Machine-learning estimates, not calculations

| Formula | Theory | Remark | Result |
|---|---|---|---|
| orthorhombic Rh2S3 (001) on an orthorhombic Sc2Te3 (001) substrate | ML-predicted r2SCAN+rVV10 | - | work of separation per unit area 1.04 J/m2 |
| NaCl-type PaAs (100) on a trirutile ZnSb2O6 (100) substrate | ML-predicted r2SCAN+rVV10 | this method failed a lab check: work of separation | work of separation per unit area 4.09 J/m2 |
| hexagonal TaS2 (0001) on a tetragonal Nb5Te4 (110) substrate | ML-predicted r2SCAN+rVV10 | - | work of separation per unit area 0.6 J/m2 |
| P63/mmc LiNbO2(0001) on R-3m LaCuO2(11-20) | ML-predicted r2SCAN+rVV10 | - | work of separation per unit area 1.27 J/m2 |
| P6/mmm LaCu2(10-10) on R-3c Ga2O3(0001) | ML-predicted r2SCAN+rVV10 | this method failed a lab check: work of separation | work of separation per unit area 2.81 J/m2 |
| body-centered cubic Li (110) on a trigonal CaMg2Bi2 (10-11) substrate | ML-predicted r2SCAN+rVV10 | this method failed a lab check: work of separation | work of separation per unit area 0.87 J/m2 |
| cubic YB12 (110) on a cubic SnTe (110) substrate | ML-predicted r2SCAN+rVV10 | this method failed a lab check: work of separation | work of separation per unit area 1.41 J/m2 |
| I4/mcm V5Si3(110) on I4/m Ta4N5(001) | ML-predicted r2SCAN+rVV10 | - | work of separation per unit area 3.34 J/m2 |
| TiN(001) on MoC(10−11) (tungsten carbide structure) | ML-predicted r2SCAN+rVV10 | this method has passed no lab check, and failed one on pairs that react | interface separation energy 2.37 J/m2 |
| P63/mmc Ru(10-11) on Im-3m Na(110) | ML-predicted r2SCAN+rVV10 | - | work of separation per unit area 1.67 J/m2 |
| B1 TbTe (100) on a cubic ZnGa2O4 (100) substrate | ML-predicted r2SCAN+rVV10 | this method failed a lab check: work of separation | work of separation per unit area 2.24 J/m2 |
| cubic Ge (110) on a cubic Na2S (110) substrate | ML-predicted r2SCAN+rVV10 | - | work of separation per unit area 0.84 J/m2 |